Surrogate-model predictions

Compound & Method & Remark & Result \\
\hline
Pm$\bar{3}$m YZn (110) grown on F$\bar{4}$3m cadmium selenide (110) & ML-predicted r2SCAN+rVV10 & this method failed a lab check: work of separation & ideal work of separation (W$_{sep}$) 1.7 J/m^2 \\
Pmmn copper monotelluride (001) grown on Fm$\bar{3}$m thorium monophosphide (100) & ML-predicted r2SCAN+rVV10 & - & ideal work of separation (W$_{sep}$) 1 J/m^2 \\
Fm$\bar{3}$m lithium oxide (111) grown on C2/c lanthanum niobate (010) & ML-predicted r2SCAN+rVV10 & - & ideal work of separation (W$_{sep}$) 0.5 J/m^2 \\
P$\bar{6}$m2 tungsten carbide (10$\bar{1}$1) grown on F$\bar{4}$3m boron phosphide (110) & ML-predicted r2SCAN+rVV10 & this method failed a lab check: work of separation & ideal work of separation (W$_{sep}$) 3.1 J/m^2 \\
Pnma platinum silicide (011) grown on Pm$\bar{3}$m ZrRu (100) & ML-predicted r2SCAN+rVV10 & - & ideal work of separation (W$_{sep}$) 4 J/m^2 \\
Pm$\bar{3}$m BaNbO$_3$ (100) grown on P4/nmm lanthanum fluorosulfide (001) & ML-predicted r2SCAN+rVV10 & this method failed a lab check: work of separation & ideal work of separation (W$_{sep}$) 1.5 J/m^2 \\
P4$_1$2$_1$2 Ti$_5$Si$_4$ (100) grown on Pm$\bar{3}$n trimolybdenum silicide (111) & ML-predicted r2SCAN+rVV10 & - & ideal work of separation (W$_{sep}$) 4.8 J/m^2 \\
P6$_3$mc zinc oxide (10$\bar{1}$0) grown on Fd$\bar{3}$m silicon (100) & ML-predicted r2SCAN+rVV10 & - & ideal work of separation (W$_{sep}$) 1.6 J/m^2 \\
P6$_3$/mcm pentatitanium trisilicide (10$\bar{1}$1) grown on R$\bar{3}$m Bi$_2$Te$_2$S (0001) & ML-predicted r2SCAN+rVV10 & this method failed a lab check: work of separation & ideal work of separation (W$_{sep}$) 1.7 J/m^2 \\
Im-3m Li(110) on Fm-3m YH2(111) & ML-predicted r2SCAN+rVV10 & - & ideal work of separation (W$_{sep}$) 0.9 J/m^2 \\
Pm$\bar{3}$m NdHg (111) grown on Fm$\bar{3}$m PtIn$_2$ (111) & ML-predicted r2SCAN+rVV10 & - & ideal work of separation (W$_{sep}$) 2 J/m^2 \\
I4/mmm Gd$_2$BiO$_2$ (103) grown on P6$_3$/mmc lutetium (0001) & ML-predicted r2SCAN+rVV10 & - & ideal work of separation (W$_{sep}$) 2.4 J/m^2 \\
Fd$\bar{3}$m LiGa (110) grown on P6$_3$/mmc dysprosium (0001) & ML-predicted r2SCAN+rVV10 & - & ideal work of separation (W$_{sep}$) 1.9 J/m^2 \\
Pm$\bar{3}$m ZrIr$_3$ (100) grown on I4/mcm Pt$_3$Ge (101) & ML-predicted r2SCAN+rVV10 & - & ideal work of separation (W$_{sep}$) 4.7 J/m^2 \\
P2$_1$3 cobalt monosilicide (100) grown on Cmcm nickel monoboride (010) & ML-predicted r2SCAN+rVV10 & - & ideal work of separation (W$_{sep}$) 2.9 J/m^2 \\
Fm$\bar{3}$m copper (111) grown on Fm$\bar{3}$m magnesium stannide (111) & ML-predicted r2SCAN+rVV10 & this method failed a lab check: work of separation & ideal work of separation (W$_{sep}$) 1.6 J/m^2 \\
R$\bar{3}$m Ti$_5$Al$_2$C$_3$ (0001) grown on I4$_1$/a BaAu$_2$O$_4$ (100) & ML-predicted r2SCAN+rVV10 & this method failed a lab check: work of separation & ideal work of separation (W$_{sep}$) 6.6 J/m^2 \\
P2/c ScNbO4(110) on F-43m BeSe(110) & ML-predicted r2SCAN+rVV10 & - & ideal work of separation (W$_{sep}$) 1.3 J/m^2 \\
ruthenium (0001) bonded to yttrium phosphate (100) (zircon structure) & ML-predicted r2SCAN+rVV10 & this method failed a lab check: a work of adhesion's change between two substrates & separation work 0.9 J/m^2 \\
cerium (001) bonded to tantalum monoboride (111) (CrB structure) & ML-predicted r2SCAN+rVV10 & this method has passed no lab check, and failed one on pairs that react & separation work 3.4 J/m^2 \\
I4$_1$/amd tin (101) grown on P6$_3$/mmc dihafnium sulfide (0001) & ML-predicted r2SCAN+rVV10 & - & ideal work of separation (W$_{sep}$) 3.2 J/m^2 \\
Sn(100) on ReO3(110) (rhenium trioxide structure) & ML-predicted r2SCAN+rVV10 & this method has passed no lab check, and failed one on pairs that react & separation work 0.6 J/m^2 \\
I4/mmm Ba$_2$HfS$_4$ (001) grown on P6$_3$/mmc SrIn$_2$P$_2$ (0001) & ML-predicted r2SCAN+rVV10 & - & ideal work of separation (W$_{sep}$) 0.9 J/m^2 \\
iridium (001) bonded to carbon (110) (diamond structure) & ML-predicted r2SCAN+rVV10 & this method failed its lab check & separation work 4.9 J/m^2 \\
Fm$\bar{3}$m gold (111) grown on I$\bar{4}$2m V$_3$S (110) & ML-predicted r2SCAN+rVV10 & - & ideal work of separation (W$_{sep}$) 2.4 J/m^2 \\
P6$_3$/mmc dihafnium sulfide (0001) grown on R$\bar{3}$m antimony (0001) & ML-predicted r2SCAN+rVV10 & - & ideal work of separation (W$_{sep}$) 1.8 J/m^2 \\
P6/mmm NbAu$_2$ (11$\bar{2}$0) grown on Fm$\bar{3}$m Co$_2$MnGe (100) & ML-predicted r2SCAN+rVV10 & - & ideal work of separation (W$_{sep}$) 4.1 J/m^2 \\
I41/amd Sn(100) on Pm-3m SrHg(100) & ML-predicted r2SCAN+rVV10 & - & ideal work of separation (W$_{sep}$) 1.5 J/m^2 \\
Pm$\bar{3}$n V$_3$Sb (100) grown on Fm$\bar{3}$m barium oxide (100) & ML-predicted r2SCAN+rVV10 & this method failed a lab check: work of separation & ideal work of separation (W$_{sep}$) 1.5 J/m^2 \\
P6$_3$/mmc AlTi$_4$N$_3$ (0001) grown on Pm$\bar{3}$m NdCd (100) & ML-predicted r2SCAN+rVV10 & - & ideal work of separation (W$_{sep}$) 3 J/m^2 \\
Cmcm ZrSi2(010) on C2/c ZnSiO3(110) & ML-predicted r2SCAN+rVV10 & this method failed a lab check: work of separation & ideal work of separation (W$_{sep}$) 2 J/m^2 \\
Im$\bar{3}$m tantalum (100) grown on R3m germanium telluride (11$\bar{2}$0) & ML-predicted r2SCAN+rVV10 & this method failed a lab check: work of separation & ideal work of separation (W$_{sep}$) 3.3 J/m^2 \\